Surrogate-model predictions for known or invented materials (not calculations):

Task: estimate the ML-r2SCAN meta-GGA result for BaZn2Al (space group Cmcm).
Answer: bulk modulus 41.0 GPa

Task: estimate the ML-DFT-LDA result for cobalt arsenide (space group R3m).
Answer: bulk modulus 190 GPa

Q: What does ML-r2SCAN+rVV10 give for Ca9H16SbNaO9 (space group P-1)?
A: The bulk modulus is 44.3 GPa.

Q: What does ML-r2SCAN+rVV10 give for CaIr4Bi12 (space group C2/c)?
A: The bulk modulus is 82 GPa.

Q: What does ML-r2SCAN meta-GGA give for Zr7Ge4Rh4 (space group Pmn21)?
A: The bulk modulus is 155 GPa.

Task: estimate the ML-r2SCAN meta-GGA result for Mg4Cu2InAl (space group Pca21).
Answer: bulk modulus 62 GPa

Task: estimate the ML-r2SCAN meta-GGA result for NbWB2 (space group Pmc21).
Answer: bulk modulus 315 GPa

Task: estimate the ML-r2SCAN meta-GGA result for Fe12Ni10Sn3Pt6Rh5 (space group Cm).
Answer: bulk modulus 199 GPa